Values estimated by a neural network

* InP/AlAs0.5Sb0.5 on In0.125Ga0.875As(001): ML-HSE06 + spin-orbit coupling (remark: this method failed a lab check) barrier height for electrons going from the first layer to the second layer 0.4 eV
* InGaAs (In content 12.5%)/In₀.₄₃₇₅Ga₀.₅₆₂₅As₀.₄₃₇₅P₀.₅₆₂₅ heterostructure, pseudomorphic on ZnSe(001): ML-HSE06 + spin-orbit coupling (remark: this method failed a lab check) barrier height for electrons going from the first layer to the second layer 0.1 eV
* AlAsSb (Sb content 93.75%)/GaP heterostructure, pseudomorphic on GaP(001): ML-HSE06 + spin-orbit coupling (remark: this method failed a lab check) barrier height for electrons going from the first layer to the second layer 0.7 eV
* In₀.₅Ga₀.₅P₀.₇₅Sb₀.₂₅/GaAs heterostructure, pseudomorphic on GaP(110): ML-HSE06 + spin-orbit coupling (remark: this method failed a lab check) barrier height for electrons going from the first layer to the second layer 0.4 eV
* AlAs/In₀.₁₂₅Al₀.₃₁₂₅Ga₀.₅₆₂₅N heterostructure, pseudomorphic on GaN(0001): ML-HSE06 + spin-orbit coupling (remark: this method failed a lab check) barrier height for electrons going from the first layer to the second layer -0.1 eV
* GaAsSb (Sb content 62.5%)/Al₀.₃₇₅Ga₀.₆₂₅As₀.₁₈₇₅Sb₀.₈₁₂₅ heterostructure, pseudomorphic on InP(001): ML-HSE06 + spin-orbit coupling (remark: this method failed a lab check) barrier height for electrons going from the first layer to the second layer 0.4 eV
* In₀.₈₁₂₅Ga₀.₁₈₇₅As₀.₈₁₂₅P₀.₁₈₇₅/InAlAs (In content 87.5%) heterostructure, pseudomorphic on GaSb(001): ML-HSE06 + spin-orbit coupling (remark: this method failed a lab check) barrier height for electrons going from the first layer to the second layer 0.1 eV
* In0.75Ga0.25P/Cd0.9375Mg0.0625S0.875Te0.125 on In0.375Al0.625As(001): ML-HSE06 + spin-orbit coupling (remark: this method failed a lab check) barrier height for electrons going from the first layer to the second layer -0.3 eV
* In₀.₃₁₂₅Al₀.₁₈₇₅Ga₀.₅N/AlGaN (Al content 43.75%) heterostructure, pseudomorphic on AlN(0001): ML-HSE06 + spin-orbit coupling (remark: this method failed a lab check) barrier height for electrons going from the first layer to the second layer 1.2 eV
* HgMgS (Hg content 18.75%)/AlGaAs (Al content 6.25%) heterostructure, pseudomorphic on GaAs(001): ML-HSE06 + spin-orbit coupling (remark: this method failed a lab check) barrier height for electrons going from the first layer to the second layer 0.1 eV
* In₀.₃₁₂₅Ga₀.₆₈₇₅As₀.₂₅Sb₀.₇₅/HgMgSe (Hg content 18.75%) heterostructure, pseudomorphic on InP(110): ML-HSE06 + spin-orbit coupling (remark: this method failed a lab check) barrier height for electrons going from the first layer to the second layer 0.0 eV
* MgSe/Al0.9375Ga0.0625As0.0625Sb0.9375 on In0.8125Al0.1875P(001): ML-HSE06 + spin-orbit coupling (remark: this method failed a lab check) barrier height for electrons going from the first layer to the second layer 0.0 eV
* GaAsSb (Sb content 56.25%)/GaAsSb (Sb content 68.75%) heterostructure, pseudomorphic on InAs₀.₁₂₅P₀.₈₇₅(110): ML-HSE06 + spin-orbit coupling (remark: this method failed a lab check) barrier height for electrons going from the first layer to the second layer 0.1 eV
* Mg0.125Cd0.1875Zn0.6875O/Mg0.25Cd0.0625Zn0.6875O on Cd0.25Zn0.75O(0001): ML-HSE06 + spin-orbit coupling (remark: this method failed a lab check) barrier height for electrons going from the first layer to the second layer 0.4 eV
* InAlAs (In content 50%)/InAs heterostructure, pseudomorphic on InP(001): ML-HSE06 + spin-orbit coupling (remark: this method failed a lab check) barrier height for electrons going from the first layer to the second layer -0.7 eV
* In₀.₄₃₇₅Al₀.₂₅Ga₀.₃₁₂₅As₀.₆₂₅P₀.₃₇₅/Zn₀.₅₆₂₅Mg₀.₄₃₇₅S₀.₄₃₇₅Te₀.₅₆₂₅ heterostructure, pseudomorphic on InP(110): ML-HSE06 + spin-orbit coupling (remark: this method failed a lab check) barrier height for electrons going from the first layer to the second layer 0.6 eV
* AlAs/GaAsSb (Sb content 12.5%) heterostructure, pseudomorphic on GaP(001): ML-HSE06 + spin-orbit coupling (remark: this method failed a lab check) barrier height for electrons going from the first layer to the second layer 0.3 eV
* AlAsP (P content 62.5%)/ZnSe heterostructure, pseudomorphic on ZnSe(001): ML-HSE06 + spin-orbit coupling (remark: this method failed a lab check) barrier height for electrons going from the first layer to the second layer 0.2 eV
* InGaAs (In content 87.5%)/In₀.₂₅Al₀.₇₅As₀.₃₇₅Sb₀.₆₂₅ heterostructure, pseudomorphic on InP(001): ML-HSE06 + spin-orbit coupling (remark: this method failed a lab check) barrier height for electrons going from the first layer to the second layer 1.1 eV
* InAlAs (In content 25%)/SiGe (Ge content 87.5%) heterostructure, pseudomorphic on Hg₀.₅₆₂₅Zn₀.₄₃₇₅S₀.₅Se₀.₅(110): ML-HSE06 + spin-orbit coupling (remark: this method failed a lab check) barrier height for electrons going from the first layer to the second layer -0.6 eV
* AlPSb (Sb content 43.75%)/InGaAs (In content 31.25%) heterostructure, pseudomorphic on InP(001): ML-HSE06 + spin-orbit coupling (remark: this method failed a lab check) barrier height for electrons going from the first layer to the second layer -0.5 eV
* InAs0.875P0.125/InAs0.375P0.625 on InP(001): ML-HSE06 + spin-orbit coupling (remark: this method failed a lab check) barrier height for electrons going from the first layer to the second layer 0.2 eV
* MgSSe (Se content 56.25%)/InP heterostructure, pseudomorphic on InP(001): ML-HSE06 + spin-orbit coupling (remark: this method failed a lab check) barrier height for electrons going from the first layer to the second layer -0.8 eV
* ZnMgSe (Zn content 18.75%)/HgCdS (Hg content 18.75%) heterostructure, pseudomorphic on InAs(001): ML-HSE06 + spin-orbit coupling (remark: this method failed a lab check) barrier height for electrons going from the first layer to the second layer -1.2 eV
* GaP/Al₀.₅₆₂₅Ga₀.₄₃₇₅As₀.₆₂₅P₀.₃₇₅ heterostructure, pseudomorphic on GaAs(001): ML-HSE06 + spin-orbit coupling (remark: this method failed a lab check) barrier height for electrons going from the first layer to the second layer 0.1 eV
* GaAs0.3125Sb0.6875/InAs0.625P0.375 on InP(001): ML-HSE06 + spin-orbit coupling (remark: this method failed a lab check) barrier height for electrons going from the first layer to the second layer -0.6 eV
* Si₀.₆₈₇₅Ge₀.₂₈₁₂₅Sn₀.₀₃₁₂₅/SiSn (Sn content 6.25%) heterostructure, pseudomorphic on Ge(110): ML-HSE06 + spin-orbit coupling (remark: this method failed a lab check) barrier height for electrons going from the first layer to the second layer -0.1 eV
* AlAsP (P content 12.5%)/AlGaAs (Al content 43.75%) heterostructure, pseudomorphic on Si₀.₃₇₅Ge₀.₆₂₅(001): ML-HSE06 + spin-orbit coupling (remark: this method failed a lab check) barrier height for electrons going from the first layer to the second layer 0.3 eV
* Si0.15625Ge0.84375/Al0.8125Ga0.1875P0.875Sb0.125 on Si(001): ML-HSE06 + spin-orbit coupling (remark: this method failed a lab check) barrier height for electrons going from the first layer to the second layer -0.3 eV
* Ge/AlP heterostructure, pseudomorphic on Al₀.₄₃₇₅Ga₀.₅₆₂₅P(110): ML-HSE06 + spin-orbit coupling (remark: this method failed a lab check) barrier height for electrons going from the first layer to the second layer -0.2 eV
* Al₀.₆₂₅Ga₀.₃₇₅As₀.₁₈₇₅P₀.₈₁₂₅/GaPSb (Sb content 68.75%) heterostructure, pseudomorphic on Ge(110): ML-HSE06 + spin-orbit coupling (remark: this method failed a lab check) barrier height for electrons going from the first layer to the second layer 0.0 eV
* InP/In0.375Ga0.625As on GaP(110): ML-HSE06 + spin-orbit coupling (remark: this method failed a lab check) barrier height for electrons going from the first layer to the second layer 0.1 eV